Rough figures, taken from calculations and perturbed at random

approximate HSE06 run on HfO2 (Pca21), C on O's site next to Y on Hf's site finished: (1+/0) thermodynamic transition level above the valence band edge = 3.28 eV